Machine-learning estimates, not calculations

## zinc-blende InP (F-43m), Sc on In's site next to interstitial F
ML-HSE06 results
E_b (energy released on pairing) for Sc_In[0] + Fᵢ[+] → (Sc_In–Fᵢ)[+]: 0.38 eV

## baddeleyite (O₂Zr), In_Zr-Ag_Zr
ML-estimated HSE06 results
E_b (energy released on pairing) for Ag_Zr[0] + In_Zr[0] → (Ag_Zr–In_Zr)[0]: 0.85 eV

## diamond cubic Si, Liᵢ-S_Si
ML-predicted HSE06 results
remark: shallow levels aren't counted
(2+/+) charge transition level above the VBM: 0.06 eV

## zinc-blende GaP, migration of the Ca_Ga–V_Ga pair, charge state -4
surrogate r2SCAN results
migration barrier: 2.21 eV

## rutile GeO₂, boron diffusing interstitially, charge state +3
surrogate HSE06 results
migration barrier: 1.02 eV

## HfO2 (Pca21), In on Hf's site next to P on Hf's site
ML-HSE06 results
E_b (energy released on pairing) for In_Hf[-] + P_Hf[3-] → (In_Hf–P_Hf)[4-]: -0.1 eV

## beta-Ga₂O₃, Sc_Ga-B_Ga
estimated HSE06 results
remark: shallow levels aren't counted
(+/0) charge transition level above the VBM: 0.65 eV

## rutile O₂Sn, Niᵢ-Nb_Sn
ML-estimated HSE06 results
remark: shallow levels aren't counted
(3+/2+) charge transition level above the VBM: 1.58 eV

## 2H-MoS₂ (P6₃/mmc, No. 194), V_Mo-Zn_Mo
ML-estimated HSE06 results
remark: shallow levels aren't counted
(2-/3-) charge transition level above the VBM: 1.2 eV

## 2H-Se₂W, Naᵢ-Ti_W
surrogate HSE06 results
remark: shallow levels aren't counted
(0/-) charge transition level above the VBM: 0.3 eV

## zinc-blende AsGa, migration of the W_Ga–V_Ga pair, charge state 0
ML-estimated r2SCAN results
migration barrier: 2.27 eV

## rhombohedral LaAlO3 (R-3c), Hf on Al's site next to interstitial Fe
ML-predicted HSE06 results
remark: shallow levels aren't counted
(3+/2+) charge transition level above the VBM: 2.03 eV

## indium gallium zinc oxide (InGaZnO₄) (P2/m, No. 10), Oᵢ-Re_Zn, ordered alloy
surrogate HSE06 results
E_b (energy released on pairing) for Re_Zn[4+] + Oᵢ[0] → (Re_Zn–Oᵢ)[4+]: 0.15 eV

## cubic Y2O3 (Ia-3), Se on O's site next to interstitial O
ML-estimated HSE06 results
E_b (energy released on pairing) for Se_O[0] + Oᵢ[2-] → (Se_O–Oᵢ)[2-]: 0.36 eV

## θ-Al₂O₃, iron diffusing interstitially, charge state 0
surrogate r2SCAN results
migration barrier: 0.15 eV

## 4H-CSi, Ti_C-Cl_Si
ML-estimated HSE06 results
E_b (energy released on pairing) for Cl_Si[+] + Ti_C[0] → (Cl_Si–Ti_C)[+]: 1.83 eV

## bulk 2H-S₂W, chlorine diffusing interstitially, charge state -1
ML-estimated HSE06 results
migration barrier: 0.9 eV

## BN (F-43m), Si on B's site next to interstitial Fe
ML-estimated HSE06 results
E_b (energy released on pairing) for Si_B[+] + Feᵢ[2+] → (Si_B–Feᵢ)[3+]: -1.52 eV

## wurtzite OZn, aluminum diffusing interstitially, charge state +1
estimated r2SCAN results
migration barrier: 1.08 eV

## zinc-blende TeZn, Zr_Zn-Cl_Te
ML-predicted HSE06 results
E_b (energy released on pairing) for E_F at the VBM: -0.47 eV

## ordered Hf₀.₅Zr₀.₅O₂ (Pc, No. 7), Cuᵢ-Ge_Zr, ordered alloy
estimated HSE06 results
E_b (energy released on pairing) for neutral defects: 1.24 eV

## CdTe (F-43m), Sn migration by the vacancy mechanism, zinc-blende, on Cd's site, paired with a vacancy of Cd, charge 0
estimated r2SCAN results
migration barrier: 1.48 eV

## MgO (Fm-3m), Be on Mg's site next to P on O's site
surrogate HSE06 results
E_b (energy released on pairing) for Be_Mg[0] + P_O[0] → (Be_Mg–P_O)[0]: 1.35 eV

## wurtzite AlN (P63mc), Cd on Al's site next to Li on Al's site
estimated HSE06 results
E_b (energy released on pairing) for Cd_Al[-] + Li_Al[-] → (Cd_Al–Li_Al)[2-]: -0.21 eV